Machine-learning estimates, not calculations

When a film of Li2CeP2(0001) on CaCd2Sb2(0001) is calculated with ML-predicted r²SCAN+rVV10, the work of separation is 0.65 J/m².